A fitted model's guesses for real and hypothetical materials (not first-principles results):

* Sr3Cu2Bi2 (C2/m): ML-r²SCAN universal anisotropy index 0.64
* La3ZrPd12 (P4/mmm): ML-r²SCAN universal anisotropy index 0.074
* Ba2GdPtO6 (P2_1/c): ML-r²SCAN universal anisotropy index 0.31
* HfIrAu2 (Pmmn): ML-r²SCAN universal anisotropy index 0.70
* CaAuGa (P63/mmc): ML-r²SCAN+rVV10 universal anisotropy index 0.83
* La4Ni2Ru (I-42d): ML-r²SCAN+rVV10 universal anisotropy index 1.43
* AuOF (P4/nmm): ML-r²SCAN universal anisotropy index 3.6
* Rb2Zr2Zn2CrOF15 (P1): ML-r²SCAN+U universal anisotropy index 1.12
* YAs2Pd2CO2 (Pm): ML-r²SCAN+U universal anisotropy index 2.55
* La2NiIn (Pmc2_1): ML-r²SCAN universal anisotropy index 1.15
* Pr6NiAs2 (P-62m): ML-r²SCAN+rVV10 universal anisotropy index 0.140
* BaAuSi (C2/m): ML-r²SCAN universal anisotropy index 0.97
* CaRu2SiSb (I4mm): ML-r²SCAN universal anisotropy index 0.38
* NiSc2O4 (I4_1/amd): ML-r²SCAN+U universal anisotropy index 0.56
* Ca8AlCo4Si3Rh4 (R-3): ML-r²SCAN universal anisotropy index 0.52
* LaCoNi3Ru (Cmmm): ML-r²SCAN universal anisotropy index 0.33
* Mg8Ir2Ga (C2/m): ML-r²SCAN universal anisotropy index 1.92
* CuTa(PO4)2 (P2_1/m): ML-r²SCAN universal anisotropy index 1.96
* ordered Ti2Si1.5Ge0.5W (I4/mmm): ML-r²SCAN universal anisotropy index 0.40
* Y2Pt4MgAl3 (P-4m2): ML-r²SCAN universal anisotropy index 0.92
* CoAgTe (P4/nmm): ML-r²SCAN universal anisotropy index 0.97
* La5Ni2Sb (I4/mcm): ML-r²SCAN universal anisotropy index 0.70
* Hf3Rh4As4 (Pm): ML-r²SCAN universal anisotropy index 0.248
* CuWP2S6 (P1): ML-r²SCAN+rVV10 universal anisotropy index 5.7
* Tl2Rh4InSn (P4/mmm): ML-r²SCAN universal anisotropy index 0.62
* CaScSb (I4/mmm): ML-r²SCAN+rVV10 universal anisotropy index 0.222
* Cs3In2GaSe6 (Cmcm): ML-r²SCAN+rVV10 universal anisotropy index 1.27
* TiZnPt2 (P4/mmm): ML-r²SCAN universal anisotropy index 0.46
* BiP2Pt3Se12 (Cm): ML-r²SCAN+rVV10 universal anisotropy index 2.34
* ZrNb4 (C2/m): ML-r²SCAN universal anisotropy index 3.3
* Ti4CuMn3Ba12 (P-1): ML-r²SCAN+U universal anisotropy index 1.08
* TlMoRu7 (I4/m): ML-r²SCAN universal anisotropy index 0.48